Machine-learning estimates, not calculations

Within ML-estimated r2SCAN+rVV10, the Os(0001)/BaPd(010) interface is found to have an interfacial work of separation of 1.73 J m-2.
the BiGaO3(010)/AlP(110) interface was studied in ML-estimated r2SCAN+rVV10, where its interfacial work of separation equals 0.65 J m-2.
the Al(111)/Pa(110) interface was studied in ML-estimated r2SCAN+rVV10, where its interfacial work of separation equals 2.66 J m-2.
Within ML-estimated r2SCAN+rVV10, Fm-3m InTe(111) on Pm-3m CuAu3(111) is found to have an interfacial work of separation of 1.56 J m-2.
the Co2B(110)/Ta(110) interface was studied in ML-estimated r2SCAN+rVV10, where its interfacial work of separation equals 5.18 J m-2.
I4/mmm Bi2O2Te(101) on R-3m RbDyO2(0001) was studied in ML-estimated r2SCAN+rVV10, where its interfacial work of separation equals 0.31 J m-2.
the TbAs(100)/Pt(111) interface was studied in ML-estimated r2SCAN+rVV10, where its interfacial work of separation equals 2.89 J m-2.
the GeO2(101) (rutile structure)–Sr(111) interface was studied in ML-estimated r2SCAN+rVV10 (remark: this method failed a lab check: a work of adhesion's change between two substrates), where its interfacial work of separation equals 3.56 J m-2.